Neural-network predictions for known or invented materials (not first-principles results):

formula	space group	case	functional	remark	result
ruthenium	P6$_{3}$/mmc	dilute limit of Zn doping	ML-r2SCAN	-	E$_{sol}$ relative to the pure solute element 0.47 eV
Ag$_{2}$MgNiF$_{6}$	Fm-3m	-	ML-r²SCAN+U	without LO-TO splitting	ω$_{max}$(Γ) 546 cm⁻¹